Surrogate-model predictions for possibly hypothetical materials (not first-principles results):

Calculations on Ac2AgCuO2Te2 in P-4m2 with ML-r²SCAN yield an electron density of states mass of 0.4 m_e.
With ML-r2SCAN+rVV10, we obtain for Fr3InTe3 in P61 an electron density of states mass of 0.4 m_e.
Calculations on Ag7NpO6 in R3 with ML-r²SCAN yield an electron density of states mass of 2.4 m_e.
Calculations on CuBaIrH6 in F-43m with ML-r²SCAN yield an electron density of states mass of 1.4 m_e.
Calculations on Be2 Br8 Li1 Rb3 in P-3m1, No. 164 with ML-r2SCAN+rVV10 yield an electron density of states mass of 0.4 m_e.
With ML-r2SCAN+U+rVV10, we obtain for Cl24 Ga1 In7 U4 in P-1, No. 2 an electron density of states mass of 11 m_e.
Calculations on Ca7Cu4Ge2SO12 in Cc with ML-r²SCAN yield an electron density of states mass of 0.6 m_e.
Calculations on Bi2 Ga2 S7 Zn1 in I-4, No. 82 with ML-r²SCAN yield an electron density of states mass of 1.1 m_e.